At the ML-r2SCAN+rVV10 and r2SCAN level, SO (space group Pca21, no. 29) shows a thin-film piezo coefficient e31f (max.) of 0.096 C m⁻².